ML estimates for possibly hypothetical materials:

ML-r²SCAN+rVV10 with HSE06 band edges gives silver(111) bonded to silica(0001) (quartz structure) an n-type Schottky barrier height of 2.22 eV. ML-r²SCAN+rVV10 predicts that Ta₁₇.₃Mg₁₄.₄Ga₄.₃O₆₄ glass (remark: a learned potential made the glass) has a formation energy of -2.93 eV atom⁻¹. ML-r²SCAN predicts that CsF₆GeNa (Pbcm) has an electron effective mass m* of 0.63 m0. ML-r²SCAN predicts that the (10-1) surface of NiIr2Ge4 (C2/m) has a specific surface energy of 1.28 J/m^2. ML-r²SCAN+rVV10 gives Br₃CaGeHgSb₃ (Cm) an electron effective mass m* of 0.266 m0. an ML model of a dielectric-dependent hybrid + SOC gives the lanthanum scandate–LaAl₀.₇₅Lu₀.₂₅O₃ heterointerface, strained to PrScO₃ (001) (remark: this method failed a lab check) a valence band offset ΔEv (positive if lower in LaAl₀.₇₅Lu₀.₂₅O₃) of -0.23 eV. ML-r²SCAN predicts that Cu₃Nd₄Pd (Pmm2) has a formation enthalpy of -0.33 eV atom⁻¹. an ML model of a dielectric-dependent hybrid + SOC predicts that the La₀.₅Y₀.₅ScO₃–Ba₀.₅Sr₀.₅Hf₀.₂₅Ti₀.₇₅O₃ heterointerface, strained to SrTiO₃ (001) (remark: this method failed a lab check) has a valence band offset ΔEv (positive if lower in Ba₀.₅Sr₀.₅Hf₀.₂₅Ti₀.₇₅O₃) of -0.03 eV. ML-r²SCAN+U gives the Ca₂CrO₆Ta (100) surface (P2₁/c) (from the bulk band edges) an ionization energy of 5.75 eV. ML-r²SCAN predicts that Ga₅Rh₂Y₅ (C2/m) has a Drude plasma frequency of 2.89 eV. ML-r²SCAN predicts that the CdMg₂Pu (110) surface (Fm3̄m) has a specific surface energy of 0.94 J/m^2. ML-r²SCAN gives AgInNiTi (Pnma) a compression modulus of 124 GPa. ML-r²SCAN predicts that the interface between crystalline TaTiN₂ and zirconia, with 2 interfacial O atoms per nm² (remark: a learned potential made the glass) has a W_sep (unrelaxed) of 3.62 J/m^2. ML-r²SCAN+rVV10 gives CdIn2GeP4 (I-42m) an estimated band gap of 1.15 eV. ML-r²SCAN gives Be₂Nd₂O₇Si (P4̄2₁m) a total (electronic + ionic) dielectric constant of 10.8. ML-r²SCAN with HSE06's shift gives amorphous Si47In36Ga17 oxide (remark: a learned potential made the glass; this method failed a lab check) an estimated Tauc optical gap of 3.70 eV. ML-r²SCAN+rVV10 with HSE06 band edges predicts that P63/mmc NiAs(10-10) on I-43d Bi4Si3O12(110) (remark: this method failed a lab check) has an n-type Schottky barrier height of 2.13 eV. ML-r²SCAN+rVV10 gives Te₂₁Al₁₃.₁Ti₁.₄O₆₄.₅ glass (remark: a learned potential made the glass) a material density of 4.72 g/cm3. ML-GGA-PBEsol gives NaHf3Ti5V6N15 (C2) a compression modulus of 267 GPa. ML-HSE predicts that interstitial Te (Teᵢ) in O₈TeWZr (P2) (remark: further charges may be stable) has a (+1/0) CTL above the VBM of 3.08 eV. ML-HSE predicts that the CuO₈TbW₂ (100) surface (P1̄) (from the bulk band edges) (remark: 4f levels left out) has an ionization energy of 6.18 eV. ML-HSE06 on a learned potential's paths predicts that V_Pd migration in O₅Pd₂SrY₂ (Pnma) (ion charge: 1, path: the easiest) has an activation energy for migration of 1.19 eV. ML-r²SCAN gives NpO₅Sr₂ (C2/c) a G-modulus of 43.2 GPa. ML-r²SCAN+rVV10 predicts that monolayer MoSi2N4 on CuZn(110) has a Wad (unrelaxed) of 0.36 J/m^2. ML-r²SCAN+rVV10 predicts that the Bi₃GdIn₆O₁₈Y₂ (010) surface (Cm) has a specific surface energy of 1.26 J/m^2. ML-r²SCAN predicts that AuIn₄Ti₄ (I4/mmm) has a formation enthalpy of -0.25 eV atom⁻¹. ML-r²SCAN predicts that the interface between crystalline Zr₃Pb and hafnium oxide (remark: a learned potential made the glass; this method failed a lab check) has a metal gate effective work function of 3.55 eV. ML-r²SCAN predicts that Lu2ZnB3Se6 (Cm) has a G-modulus of 25.8 GPa. ML-r²SCAN with HSE06's shift predicts that amorphous Si73Al20Zn7 oxide (remark: a learned potential made the glass; this method failed a lab check) has an estimated Tauc optical gap of 6.01 eV. ML-r²SCAN gives Ca₂O₁₆Zr₇ (R3̄) (at 300 K) a kL (no isotope scattering) of 4.9 W/(m·K). ML-HSE predicts that K3La(AsO4)2 (P21) has an optical permittivity ε_opt of 2.73. ML-r²SCAN+rVV10 with HSE06 band edges gives Im-3m W(100) on P4/nmm PrOCl(001) (remark: this method failed a lab check; 4f levels left out) an n-type Schottky barrier height of 1.57 eV.